ML-r2SCAN with hybrid band edges gives the amorphous HfO2/Ga2AsP heterojunction (remark: a learned potential made the glass; this method failed a lab check) a ΔEc (HfO2 relative to Ga2AsP) of 1.68 eV.
ML-r2SCAN with hybrid band edges gives the amorphous Si0.8Hf0.2O2/1L-WSe2 heterojunction (remark: a learned potential made the glass; this method failed a lab check) a ΔEc (Si0.8Hf0.2O2 relative to WSe2) of 2.14 eV.
ML-r2SCAN with hybrid band edges gives the amorphous La0.7Ta0.3O1.8/Ga2AsP heterojunction (remark: a learned potential made the glass; this method failed a lab check) a ΔEc (La0.7Ta0.3O1.8 relative to Ga2AsP) of 1.61 eV.
ML-r2SCAN with hybrid band edges gives the amorphous Sn0.7In0.3O1.85/GaN heterojunction (remark: a learned potential made the glass; this method failed a lab check) a ΔEc (Sn0.7In0.3O1.85 relative to GaN) of -1.28 eV.